Estimated by a model fitted to DFT

We ran ML-predicted HSE06 hybrid DFT on P on C's site next to S on Si's site in 4H-SiC (space group P63mc) and found that its binding energy ((P_C-S_Si)[2+] from P_C[1+] + S_Si[1+], isolated defects minus complex) is -0.04 eV.
When a Br substitutional next to a Bi substitutional in diamond cubic Si is calculated with surrogate HSE06 hybrid DFT, the binding energy ((Bi_Si-Br_Si)[2+] from Bi_Si[1+] + Br_Si[1+], isolated defects minus complex) is 0.49 eV.